Estimated by a model fitted to DFT

According to ML-predicted HSE06, diffusion of interstitial Sn in Ga1 Sb1 (charge state +2) has a migration barrier of 1.2 eV.

At the surrogate HSE06 level, diffusion of interstitial Te in rutile TiO2 (charge state -2) shows a migration barrier of 1.25 eV.

According to ML-HSE06, a Zn–N defect pair (Zn(In)–N(i)) in bixbyite In2O3 (remark: shallow levels aren't counted) has an E(0/+) - E_VBM of 1.97 eV.

According to ML-HSE06, a Sc–Sn defect pair (Sc(Al)–Sn(Al)) in Al1 N1 (remark: shallow levels aren't counted) has an E(-/+) - E_VBM of 4.36 eV.

According to ML-estimated r²SCAN, diffusion of interstitial C in rutile GeO2 (charge state 0) has a migration barrier of 1.79 eV.

At the ML-estimated HSE06 level, an O–Sc defect pair (O(Zr)–Sc(Zr)) in monoclinic ZrO2 (remark: shallow levels aren't counted) shows an E_CBM - E(4-/3-) of 0.79 eV.

At the ML-HSE06 level, Ga on Si's site next to interstitial N in 4H-SiC (space group P63mc) shows a binding energy (positive if bound) for Ga(Si)′ + N(i)× → (Ga(Si)–N(i))′ of 0.07 eV.

According to ML-estimated HSE06, C on N's site next to Ga on N's site in beta-Si3N4 (space group P63/m) (remark: shallow levels aren't counted) has an E(2+/3+) - E_VBM of 0.54 eV.

According to ML-estimated HSE06, a Bi–Sn defect pair (Bi(C)–Sn(C)) in diamond (C) has a binding energy (positive if bound) for Bi(C)× + Sn(C)× → (Bi(C)–Sn(C))× of -1.32 eV.

According to ML-HSE06, a S–Be defect pair (S(N)–Be(i)) in Ga1 N1 has a binding energy (positive if bound) for S(N)• + Be(i)•• → (S(N)–Be(i))••• of -1.13 eV.

At the estimated HSE06 level, a B–Na defect pair (B(Be)–Na(i)) in wurtzite BeO (space group P63mc) shows a binding energy (positive if bound) for B(Be)• + Na(i)• → (B(Be)–Na(i))•• of -0.72 eV.

According to ML-predicted HSE06, a C–Ca defect pair (C(Hf)–Ca(Hf)) in ordered Hf0.5Zr0.5O2 (space group Pc) (an ordered alloy) (remark: shallow levels aren't counted) has an E_CBM - E(6-/4-) of 0.31 eV.